compound & symmetry & case & functional & remark & result \\
\hline
MgZn2S3 & Cc & interstitial H & an ML model of the study of a defect (r2SCAN+rVV10, against HSE06's band edges) & further charges may be stable & ΔHf of the defect at EF = E_VBM + Eg/2 in its most favorable growth limit 2.03 eV \\
LuN & Fm-3m & Lu vacancy, in the growth that favours it most & ML-r2SCAN with HSE06 band edges & further charges may be stable & midgap formation energy 5.67 eV \\
Al9GaAg3O18 & C2/c, No. 15 & native Ag interstitial, in the growth regime where the defect forms most readily & ML-r2SCAN with HSE06 band edges & further charges may be stable & midgap formation energy 2.40 eV \\
BaMgCdSe3 & Cmcm, No. 63 & Se vacancy, in the growth regime where the defect forms most readily & ML-r2SCAN with HSE06 band edges & further charges may be stable & midgap formation energy 1.26 eV \\